Surrogate-model predictions

| Crystal | Space group | System | Functional | Remark | Result |
|---|---|---|---|---|---|
| InGaZnO4 | P2/m | 1NN complex of Zr at a site normally held by Zn with the V_O defect, an ordered alloy | estimated HSE06 | - | fixed-charge binding energy (q = +4) -1.26 eV |
| ZrO2 | - | Sb interstitial carrying total charge +1, monoclinic | surrogate HSE06 | - | migration barrier 2.2 eV |
| HfZrO4 | Pc | Al_Hf-As_Hf complex, an ordered alloy | ML-HSE06 | - | neutral binding energy 3.21 eV |
| ZrSiO4 | I41/amd | mobile interstitial Sb [+3], zircon-type | ML-estimated HSE06 | - | migration barrier 1.36 eV |
| Ge | Fd-3m | interstitial C atoms, q = -2, diamond-cubic | surrogate HSE06 | - | activation energy for migration 0.76 eV |
| zinc-blende InP | F-43m | tin on the indium site paired with a Cu_i interstitial | ML-predicted HSE06 | - | binding energy for E_F pinned at the conduction band's bottom -0.29 eV |
| tungstenite (WS2) | P63/mmc | F_S-Te_S complex | ML-estimated HSE06 | - | binding energy at E_F = the conduction band's bottom 0.49 eV |
| rhombohedral LaAlO3 | - | complex of substitutional Sb on the La sublattice and Si replacing a La atom | surrogate HSE06 | - | binding energy of the neutral pair 0.74 eV |
| zinc-blende SiGe | F-43m | S_Si-Cr_i complex, an ordered alloy | ML-predicted HSE06 | - | binding energy with the Fermi level at the conduction band's bottom 1.01 eV |
| 2H-MoS2 | P63/mmc | Ta substituting for Mo and one Be atom in place of a host Mo atom side by side | ML-HSE06 | - | defect-pair binding energy for Be_Mo(0) + Ta_Mo(-1) + h⁺ → Be_Mo–Ta_Mo(0) 0.46 eV |
| h-BN | P63/mmc | Cl_i-Li_i complex | surrogate HSE06 | - | binding energy for all-neutral constituents 3.62 eV |
| rutile SnO2 | - | Mg on the Sn site paired with Mo in place of one Sn atom | estimated HSE06 | shallow levels aren't counted | +1/0 transition level relative to the CBM (downward) 2.38 eV |
| monoclinic HfO2 | - | complex of a cobalt atom at an interstitial site and an extra, interstitial nitrogen atom | estimated HSE06 | - | reaction energy gain for Co_i(+2) + N_i(+2) → Co_i–N_i(+4) -0.58 eV |
| alpha-quartz SiO2 | P3221 | K on Si's site next to interstitial O | surrogate HSE06 | shallow levels aren't counted | (-1/-2) level measured from the valence band maximum 3.73 eV |
| silicon | - | silver substituting for silicon next to a chlorine atom at an interstitial site | ML-estimated HSE06 | shallow levels aren't counted | depth of the +1/0 level below the CBM 0.76 eV |
| orthorhombic Si2N2O | - | substitutional B on the Si site immediately neighbouring one Cl atom in place of a host O atom | ML-HSE06 | - | binding energy (positive if they attract) (B_Si(-1) + Cl_O(+1) → B_Si–Cl_O(0)) 2.2 eV |